Wherever a method is named below, the value is a machine-learned estimate of what it would give, not a calculation or measurement. Some random noise has been added.

Turning to TiO2-terminated BaTiO3 (001) covered first with 4.2e14 atoms/cm² of S and then with Nb (110) (remark: not checked against measurements), the ML-predicted r²SCAN relaxed separation energy per unit area amounts to 0.2 J m-2.
For a dopant-vacancy complex of composition Ga3V in diamond cubic Si, the cluster binding energy (isolated neutral vacancy and dopants minus the neutral cluster) at the ML-predicted HSE06 level of theory is 4.1 eV.
Going by ML-predicted r²SCAN, the relaxed separation work (lower of the values for leaving the impurity on the film or on the substrate) for the Nb (110)/Si-terminated La2SiO5 (010) stack with 5.7 Cl atoms per square nanometre between the layers (remark: not checked against measurements) should be 0.10 J m-2.
For the pair stabilization energy (energy saved by combining two neutral defects into a neutral complex) of As substituting for W with one Zr atom in place of a host W atom as its nearest neighbour in WSe2 monolayer, ML-predicted HSE06 yields about 0.76 eV.
In this work, the work of separation for a layer of Mo (110) on a substrate of LaScO3 (001) with S at a coverage of 3/4 ML sandwiched between them (remark: this method failed a lab check: a work of adhesion's change between two substrates) at the ML-predicted r2SCAN+rVV10 level is about 0.72 J m-2.
The short answer is that the ML-predicted HSE06 complex binding energy (neutral pair from neutral constituents, energy cost of separating the pair) for Na on Si's site next to Zr on Si's site in zinc-blende SiGe (F-43m, an ordered alloy) is 2.4 eV.
